Predictions of a model fitted to DFT (not simulated directly)

Q: What does ML-r²SCAN give for a CaSi₃ gate on a-Al₂O₃ (remark: a learned potential made the glass; this method failed a lab check)?
A: The effective work function of the metal on the dielectric is 3.4 eV.

Q: What does ML-r2SCAN+rVV10 with HSE06 band edges give for monolayer BiOCl on Mg(0001) (remark: this method failed a lab check)?
A: The φBn is -0.5 eV.

Q: What does ML-HSE06+D3 give for tetragonal LaAlP₂ (I4̄2d)?
A: The estimated band-gap energy is 1.0 eV.

Q: What does ML-r²SCAN give for hexagonal Ti₄AgC₃ (P6₃/mmc)?
A: The Drude plasma energy ħΩ_p is 2.9 eV.

Q: What does ML-r²SCAN give for amorphous Al54Si46 oxynitride with 40% N (remark: a learned potential made the glass)?
A: The estimated E_gap (incl. tail states) is 3.3 eV.

Task: estimate the ML-r²SCAN result for the (010) triclinic Ca₇AlMo₈O₃₂ surface (P1).
Answer: surface formation energy 0.5 J/m^2

Task: estimate the ML-HSE06+SOC result for the Ga₀.₆₈₇₅Al₀.₃₁₂₅As/GaP₀.₁₂₅As₀.₈₇₅ heterojunction (substrate: GaAs(001)) (remark: this method failed a lab check).
Answer: conduction band offset ΔEc (positive if lower in Al₀.₃₁₂₅Ga₀.₆₈₇₅As) -0.2 eV

Task: estimate the ML-r²SCAN result for amorphous SiO2/HfO2 with an oxide layer of 75% Ra and 25% Ba (remark: a learned potential made the glass; this method failed a lab check; the HfO2 is largely crystalline).
Answer: shift in threshold voltage -1.22 V